Properties predicted by machine learning for known or invented materials

Ba₄Be₃O₂₈PtTi₂V₆ [P1]
functional: ML-GW (G0W0 from r2SCAN)
estimated band gap: 4.2 eV

ordered NaGa₀.₅Al₀.₅Se₂ [I4̄]
functional: ML-DFT-HSE06
estimated band gap: 3.3 eV

AuO [C2/c]
functional: ML-DFT-HSE06
estimated band gap: 0.2 eV

Ge₄O₂₃S₄Sc₂ [P4mm]
functional: ML-DFT-HSE06
estimated band gap: 4.9 eV

HNOTh [R3̄m]
functional: ML-HSE06+D3
estimated band gap: 4.4 eV

Ca₁₂Mg₃Na₂Pd₂Ra₃ [Pmmm]
functional: ML-DFT-HSE06
estimated band gap: 0.0 eV

LaO₆Pb₂Pt [R3̄m]
functional: ML-DFT-HSE06
estimated band gap: 0.0 eV

Na2PbNiO4 [P2/m]
functional: ML-DFT-HSE06
estimated band gap: 2.1 eV

B₃Ca₃Ge₂O₁₄Sb [P2₁/m]
functional: ML-DFT-HSE06
estimated band gap: 5.6 eV

Ga₂Mg₅Sn₄ [Pm3̄]
functional: ML-DFT-HSE06
estimated band gap: 0.0 eV

Ga₂MoO₆ [Pbcn]
functional: ML-G0W0 with spin-orbit coupling
estimated band gap: 3.4 eV

H10C12N5O9F3 [P42/m]
functional: ML-DFT-HSE06
estimated band gap: 4.8 eV